Surrogate-model predictions

Formula; Functional; Remark; W_sep [J/m²]
cubic Bi2Ir2O7 (110) with a tetragonal Nb5Te4 (100) overlayer; estimated r2SCAN+rVV10; -; 1.5
tetragonal TaRu (111) with an orthorhombic Pd3Te2 (021) overlayer; estimated r2SCAN+rVV10; -; 3.5
P4/mmm NbIr(101) on R-3m B(10-11); estimated r2SCAN+rVV10; this method failed a lab check: work of separation; 4.4
orthorhombic BaPd (010) with a hexagonal Mg (0001) overlayer; estimated r2SCAN+rVV10; -; 0.8
orthorhombic OsSb2 (101) with an orthorhombic KO (010) overlayer; estimated r2SCAN+rVV10; -; 0.9
Pnma Cr3C(001) on C2/m TaAs2(20-1); estimated r2SCAN+rVV10; -; 4
tetragonal K2PtCl4 (201) with an orthorhombic IrSi (011) overlayer; estimated r2SCAN+rVV10; this method failed a lab check: work of separation; 0.5
cubic CdF2 (110) with a trigonal Ta2N (0001) overlayer; estimated r2SCAN+rVV10; this method failed a lab check: work of separation; 2.9